# Output of a DFT surrogate for materials that may not exist

ML-DFT-HSE06 run on monoclinic Ag3K4O6 in C2/m, #12 finished: predicted band gap = 1.22 eV
ML-G0W0 with spin-orbit coupling run on trigonal Zn5SSe4 in P3m1, #156 finished: predicted band gap = 2.68 eV
ML-DFT-r2SCAN run on ScNbB2 in Amm2 finished: shear modulus = 153 GPa
ML-r2SCAN+rVV10 run on zircon-type CaCrO4(100)/rhombohedral Sb2Te3(0001) (remark: this method failed a lab check) finished: work of separation = 0.25 J/m²